## triclinic ZnSi3Ag2 (space group P1)
ML-r2SCAN results
modulus of rigidity (G): 35 GPa

## a-SiO2-TiO2-B2O3 (molar ratio 74.2:22.7:3.1)
ML-r²SCAN+rVV10 results
remark: a learned potential made the glass
ρ: 2.4 g cm⁻³